Predictions of a model fitted to DFT for real and hypothetical materials:

Within ML-DFT (r2SCAN), CaZrAs in I4132 is found to have a lowest plasmon energy ħω_pl of 15.2 eV.
Rb3TlCl6 in P21/c was studied in ML-r2SCAN + SOC, where its bandgap (r2SCAN, SOC included) equals 3.02 eV.
Within ML-DFT (r2SCAN), HoV2MoRu3 in C2/m is found to have a root-mean-square Fermi velocity of 2.96 ×10⁵ m/s.
Within ML-DFT (r2SCAN), Cu4Te2SeS in I-42m is found to have an unscreened plasma energy of the conduction electrons of 4.41 eV.
Within ML-DFT (r2SCAN), Sr2Pd6As2P3 in I4/mmm is found to have an imaginary dielectric function ε_2 (interband only) at 0.75 eV of 28.2.
Within ML-DFT (r2SCAN), Ca4Co8P7 in P21/m is found to have an absorption cross section per unit volume of a small sphere in water from 700 to 1350 nm of 5.90 μm²/μm³.
Within ML-DFT (r2SCAN), CaScZn2 in P4/mmm is found to have a θ_Debye of 342 K.
Within ML-DFT (r2SCAN), Zr2Nb2Rh in I4/mmm is found to have an intensity reflection coefficient at 450 nm of 55.7 %.